A fitted model's guesses for known or invented materials (not simulated directly)

According to ML-r²SCAN, Lu3O18P3SnZr2 (P-1) has a static relative permittivity of 12.

According to ML-r²SCAN0, GeNa2Nb2O8 (I4mm) has a static relative permittivity of 23.

According to ML-r²SCAN, Th2N2Se (P-3m1) has a static relative permittivity of 21.

According to ML-r²SCANh, GaInMgN4Sn (Pc) has a static relative permittivity of 10.

According to ML-r²SCAN and r²SCAN+rVV10, Y9MgCdCu3Te17 (Amm2) has a static relative permittivity of 16.

At the ML-r²SCAN level, TlScW2O8 (P-3m1) shows a static relative permittivity of 11.

According to ML-r²SCAN, Be2MgSe3 (Cc) has a static relative permittivity of 8.

At the ML-r²SCAN and r²SCAN+rVV10 level, Be4Te5Zn (R3m) shows a static relative permittivity of 8.

According to ML-r²SCAN, Cs3Ga2H9 (P6_3/mmc) has a static relative permittivity of 6.5.

At the ML-r²SCAN+U and HSE06 level, K4Mn8VO19 (R-3m) shows a static relative permittivity of 10.

According to ML-HSEsol, AlHgMg2P5SeSi2 (P1) has a static relative permittivity of 11.

According to ML-r²SCAN, CaLa3Zr3CO4F11 (Fm-3m) has a static relative permittivity of 17.

At the ML-r²SCAN level, CsAlO2 (P63/mmc) shows a static relative permittivity of 11.

According to ML-r²SCAN, BiAlTeO6 (P-31c) has a static relative permittivity of 22.

At the ML-r²SCAN+U and HSE06 level, CoFe15O24SnTa2 (C2/m) shows a static relative permittivity of 17.

At the ML-r²SCAN level, perovskite HoMnO3 shows a static relative permittivity of 18.